Surrogate-model predictions

Calculations on mobile interstitial B carrying total charge +1 in ZnO (wurtzite) with surrogate r2SCAN yield a rate-limiting migration barrier of 1.06 eV.
Calculations on a vacant B site beside a Mn_B substitution in cubic BAs with ML-predicted HSE06 yield a neutral-state association energy of 0.67 eV.
Calculations on Al at a site normally held by In directly beside one O atom in place of a host P atom in ZB InP with ML-predicted HSE06 yield a neutral-state association energy of 0.2 eV.
With surrogate HSE06, we obtain for a nearest-neighbor pair of Mg substituting for In and substitutional Be on the In sublattice in bixbyite In2O3 (space group Ia-3) (remark: shallow levels aren't counted) a thermodynamic charge transition level (+1/0) from the valence band of 0.84 eV.
With surrogate HSE06, we obtain for Mg on Si's site next to Sn on Si's site in diamond cubic Si (space group Fd-3m) a neutral complex dissociation energy of 0.61 eV.
With estimated HSE06, we obtain for Li on the Ga sublattice as a nearest neighbour of an extra Cr atom between lattice sites in wurtzite GaN a binding energy with pair and constituents neutral of 6.13 eV.
With surrogate HSE06, we obtain for an interstitial Cu atom and the F interstitial side by side in α-Al2O3 a binding energy (positive if they attract) (Fermi level at mid-gap) of 0.82 eV.
With estimated HSE06, we obtain for substitutional Na on the Ca sublattice paired with a K interstitial in CaF2 (space group Fm-3m) a reaction energy gain for Na_Ca(-1) + K_i(+1) → Na_Ca–K_i(0) of 0.89 eV.
Calculations on the interstitial Re atom, q = +4 in rutile SnO2 with surrogate HSE06 yield a long-range migration barrier of 1.73 eV.
With surrogate HSE06, we obtain for a nearest-neighbor pair of a Li atom at an interstitial site and W on the Hf site in monoclinic HfO2 an energy gain upon W_Hf(+2) + Li_i(+1) → W_Hf–Li_i(+3) of -0.2 eV.
Calculations on Mg at a site normally held by Si and one C atom in place of a host Hf atom side by side in hafnon, HfSiO4 with surrogate HSE06 yield an energy lowering upon pairing, C_Hf(0) + Mg_Si(0) → C_Hf–Mg_Si(0) of 2.18 eV.
Calculations on Cl on the O site paired with a O vacancy [-1] in La2O3 (hexagonal) with estimated r2SCAN yield a long-range migration barrier of 2.78 eV.
Calculations on a nearest-neighbor pair of Ti in place of one Zr atom and a Mg_Hf substitution in HfZrO4 (space group Pc) (an ordered alloy) with ML-HSE06 yield an energy gain upon Mg_Hf(-2) + Ti_Zr(0) → Mg_Hf–Ti_Zr(-2) of 0.2 eV.
With ML-predicted HSE06, we obtain for B on Mo's site next to Re on Mo's site in bulk 2H-MoS2 (remark: shallow levels aren't counted) a transition level above valence band (0/-1) of 0.22 eV.
Calculations on one C atom in an interstitial position and interstitial C on neighbouring sites in zinc-blende CdTe with ML-HSE06 yield an association energy for C_i(0) + C_i(0) → C_i–C_i(0) of 1.48 eV.
Calculations on lithium replacing a gallium atom next to interstitial carbon in monoclinic Ga2O3 with estimated HSE06 (remark: shallow levels aren't counted) yield a depth of the +2/+1 level below the CBM of 2.99 eV.
Calculations on the Cd-on-Si substitution next to the Si vacancy in Si2N2O (space group Cmc21) with ML-predicted HSE06 yield a E_B (neutral) of 2.69 eV.
Calculations on the O interstitial and substitutional Fe on the B site side by side in h-BN with ML-predicted HSE06 (remark: shallow levels aren't counted) yield a ε(-1/-2) referenced to the valence band edge of 3.75 eV.
With ML-estimated HSE06, we obtain for O on C's site next to interstitial Mn in C (space group Fd-3m) an energy released by the reaction O_C(-1) + Mn_i(0) → O_C–Mn_i(-1) of 5.73 eV.
Calculations on vacancy-assisted Br on Co sites (with V_Co) in CoSi2 (fluorite-type) with ML-r2SCAN yield a migration barrier of 2.72 eV.
Calculations on Nb at a Zr site paired with a Zn_Zr substitution in baddeleyite (ZrO2) with estimated HSE06 yield a complex binding energy for total charge +2 of 0.07 eV.
With surrogate HSE06, we obtain for a carbon interstitial beside substitutional tin on the silicon sublattice in 4H-SiC (remark: shallow levels aren't counted) a transition level above valence band (+2/+1) of 1.07 eV.
Calculations on Cu at an interstitial site next to a single Mg atom replacing Si in alpha-quartz SiO2 (space group P3221) with ML-HSE06 (remark: shallow levels aren't counted) yield a ε(-1/-3) referenced to the valence band edge of 7.49 eV.
Calculations on a complex of Sn occupying one W site and Ti on the W sublattice at nearest-neighbour separation in bulk 2H-WSe2 with estimated HSE06 yield a binding energy of the 0 complex of 0.07 eV.